Compound, Functional, Remark, Interlayer separation energy [J m-2]
double-layer YI3, ML-r2SCAN+rVV10, this method failed a lab check, 0.171
double-layer PdCoS4, ML-r2SCAN+rVV10, this method failed a lab check, 0.711
double-layer InSb2S4Cl, ML-r2SCAN+rVV10, this method failed a lab check, 0.412
double-layer HfSe3, ML-r2SCAN+rVV10, this method failed a lab check, 0.339
double-layer Pt2TlS3, ML-r2SCAN+rVV10, this method failed a lab check, 0.486
double-layer VNi2Te2, ML-r2SCAN+rVV10, this method failed a lab check, 0.381
bilayer NiCl2O8, ML-r2SCAN+rVV10, this method failed a lab check, 0.186
double-layer MnPdTe4, ML-r2SCAN+rVV10, this method failed a lab check, 0.519
bilayer AuAgCl4, ML-r2SCAN+rVV10, this method failed a lab check, 0.233
double-layer TaSe2, ML-r2SCAN+rVV10, this method failed a lab check, 0.359
double-layer ZnBi2Te4, ML-r2SCAN+rVV10, this method failed a lab check, 0.301
CuBiP2Se6 bilayer (space group No. 148), ML-r2SCAN+rVV10, this method failed a lab check, 0.271
bilayer TaTe4Br, ML-r2SCAN+rVV10, this method failed a lab check, 0.300
bilayer NiTe, ML-r2SCAN+rVV10, this method failed a lab check, 0.607
double-layer VCl2, ML-r2SCAN+rVV10, this method failed a lab check, 0.203
double-layer Ni2SbTe2, ML-r2SCAN+rVV10, this method failed a lab check, 0.423